Surrogate-model predictions

surrogate r2SCAN+rVV10 predicts that Pbam Ti<sub>9</sub>Se<sub>2</sub>(010) grown on P2<sub>1</sub>2<sub>1</sub>2<sub>1</sub> Rb<sub>2</sub>S<sub>5</sub>(001) (remark: this method failed a lab check: work of separation) has a work of separation of 3.09 J/m2.
surrogate r2SCAN+rVV10 predicts that I4/mmm NbPd<sub>3</sub>(112) grown on Pnma IrGe(001) has a work of separation of 3.43 J/m2.